Estimates, from a fitted model

# ML-estimated θ_D [K]
CaCr2As2, 274
Ba0.92Ni4Sb9.4Sn2.6, 253
CuIr2Te3.95S0.05, 161
Zr0.5W0.5, 276
ZrSi5, 575
TlW2Se2Cl11, 141
Y2Tl, 213
DyGa4Ta2, 329
GeNiO3, 607
ZnCa2P2, 401
SrS0.3Pd1.7P2, 281
V0.97Ta0.03, 368
CrGeS, 383
PrMn6P6, 482
Ir0.94Pt0.06Te2, 201
Cu4Sb10.47Sn1.53, 225
CaSb2Bi2, 147
Pd2Ru2O7, 422
Sr3Ga2P4, 309
Ca0.95Ce0.05, 224
Pb1.5Bi0.5Pd, 157
ordered Al0.75In0.25P, 438
Na4Ti5Te12 (Fd-3m), 161
Co2Er0.56Sc0.44, 320